Machine-learning estimates, not calculations

formula; space group; system; theory; remark; result
InP; -; La_In–V_P pair; surrogate DFT-HSE06; -; pair binding energy for neutral pair from neutral constituents (positive means attraction) 0.62 eV
TiN; -; diffusion of the B_N-V_N complex; ML-predicted DFT-r2SCAN; -; migration barrier 4.06 eV
Ga2O3; C2/m; In_i diffusion, β-phase, singly positive; surrogate DFT-HSE06; -; migration barrier 0.84 eV
SiC; F-43m; Hf_i diffusion, 3C, doubly positive; ML-estimated DFT-r2SCAN; -; migration barrier 1.96 eV
InGaZnO4; P2/m; Ge_Zn–Sn_Ga pair, chemically ordered alloy; ML-DFT-HSE06; -; pair binding energy for (Ge_Zn-Sn_Ga)^{•••} formed from Ge_Zn^{••} + Sn_Ga^{•} (positive means attraction) -0.7 eV
YOF; R-3m; S_i diffusion, rhombohedral, doubly positive; ML-predicted DFT-HSE06; -; migration barrier 1.52 eV
GaN; -; B_Ga–Ni_i pair; ML-DFT-HSE06; -; pair binding energy for (B_Ga-Ni_i)^{×} formed from B_Ga^{×} + Ni_i^{×} (positive means attraction) 0.75 eV
corundum (Al2O3); -; Li_Al–Mg_Al pair; ML-DFT-HSE06; shallow levels aren't counted; acceptor ionization energy (−1/0) 1.17 eV
baddeleyite-type HfO2; -; Sc_Hf–Si_Hf pair; ML-DFT-HSE06; -; pair binding energy for (Sc_Hf-Si_Hf)^{•} formed from Sc_Hf^{×} + Si_Hf^{•} (positive means attraction) 0.48 eV
TiSi2; Fddd; diffusion of the Lu_Ti-V_Ti complex, C54; estimated DFT-r2SCAN; -; migration barrier 4.76 eV
C; Fd-3m; Mg_C–Sb_C pair; ML-estimated DFT-HSE06; -; pair binding energy for (Mg_C-Sb_C)^{•} formed from Mg_C^{×} + Sb_C^{•} (positive means attraction) 4.33 eV
hafnon (HfSiO4); -; La_Hf–N_O pair; ML-predicted DFT-HSE06; shallow levels aren't counted; ε(0/+1) − Ev 1.53 eV
zinc-blende GaAs; F-43m; Hf on Ga's site next to N on As's site; ML-estimated DFT-HSE06; -; pair binding energy for (Hf_Ga-N_As)′ formed from Hf_Ga^{•} + N_As^{×} + 2 e⁻ (positive means attraction) 0.56 eV
rutile GeO2; -; Be_Ge–Ca_Ge pair; surrogate DFT-HSE06; shallow levels aren't counted; ε(−3/−2) − Ev 2.2 eV
monoclinic ZrO2; -; P_Zr–O_i pair; surrogate DFT-HSE06; -; pair binding energy for (P_Zr-O_i)^{••} formed from P_Zr^{•} + O_i^{•} (positive means attraction) 0.56 eV
CaF2; Fm-3m; K_i diffusion, fluorite-type, singly positive; estimated DFT-r2SCAN; -; migration barrier 2.05 eV
cuprite Cu2O; -; C_Cu–C_i pair; ML-DFT-HSE06; shallow levels aren't counted; acceptor ionization energy (−1/0) 1.21 eV
C-type Sc2O3; -; Mo_Sc–Na_i pair; ML-predicted DFT-HSE06; shallow levels aren't counted; acceptor ionization energy (−1/0) 5.05 eV
MgO; -; diffusion of the Sn_Mg-V_Mg complex, doubly negative; estimated DFT-r2SCAN; -; migration barrier 2.38 eV
low quartz (SiO2); -; S_O–Si_O pair; estimated DFT-HSE06; -; pair binding energy for (S_O-Si_O)^{×} formed from S_O^{×} + Si_O^{×} (positive means attraction) 1.07 eV
ZnTe; -; W_Zn–N_i pair; ML-DFT-HSE06; -; pair binding energy for (W_Zn-N_i)^{×} formed from W_Zn^{•} + N_i′ (positive means attraction) 0.84 eV
SnO; P4/nmm; S migration by the interstitial mechanism, tetragonal, charge +2; ML-predicted DFT-HSE06; -; migration barrier 1.16 eV
Ge; -; N_Ge–Be_i pair; ML-DFT-HSE06; -; pair binding energy for (N_Ge-Be_i)′ formed from N_Ge′ + Be_i^{×} (positive means attraction) 1.87 eV
zinc-blende SiGe; F-43m; Ga on Ge's site next to interstitial N, an ordered alloy; surrogate DFT-HSE06; -; pair binding energy for Fermi level at the valence band maximum (positive means attraction) 0.75 eV